Estimates, from a fitted model

ML-estimated formation enthalpy [eV/atom]
Ca2Lu2MgMoO9 = -3.21
YMg$_5$CuHg$_3$ = -0.29
Tb0.01Eu0.01Gd0.588Dy0.392AlO3 (space group Pnma) = -3.73
Cs$_4$Yb = -0.03
Zn$_{24}$SnPd$_{15}$ = -0.49
LiSb$_3$ = -0.21
Rb3Al4Ge2N3O19 = -1.97
VCr$_2$ (space group Fd-3m) = -0.01
Cu$_2$NbGa = -0.19
MnBr = -0.84
Pd5Co3 = -0.04
Sn$_2$SeN$_2$ = -0.11
Cu8SnS6 = -0.31
Si$_2$P$_2$O = -1.02
K$_3$Ge$_2$ = -0.25
Sb5S7 = -0.29